Learned estimates of DFT results (not calculations).

crystal & symmetry & case & method & result \\
\hline
CoMgO$_{2}$ & No. 13 & neutral vacancy on the oxygen sublattice & ML-r2SCAN & total magnetic moment difference (cell with one vacancy minus perfect cell) 0.00 μ_B \\
MgTe (10$\bar{1}$0) (P6$_{3}$mc)/Sb$_{2}$Te$_{3}$ (0001) (R$\bar{3}$m) stack & - & - & ML-r²SCAN+rVV10 & shortest film–substrate distance 3.1 angstrom \\
Sn$_{3}$KSr$_{2}$ & No. 25 & - & ML-r2SCAN & Fermi-level density of states g(E$_{F}$) in the presence of SOC 0.33 per eV per atom \\
TlTaRbAsO$_{6}$ & No. 173 & - & ML-r2SCAN & elastic stiffness C13 21 GPa \\
TiSeF6 & R-3m & - & ML-r2SCAN & estimated ∂E$_{g}$/∂(ln V) 0.5 eV \\
ScRbO$_{2}$ & No. 194 & - & ML-r2SCAN & r2SCAN band gap before spin-orbit correction 4.0 eV \\
CrFe$_{2}$ScO$_{6}$ & No. 146 & - & ML-r²SCAN+U and HSE06 & largest squared electromechanical coupling factor for thickness-shear vibration 2 % \\
BeNa$_{2}$H$_{4}$ & No. 62 & - & ML-r²SCAN shifted to the HSE06 gap & direct absorption onset at α = 1 μm⁻¹ 6.3 eV \\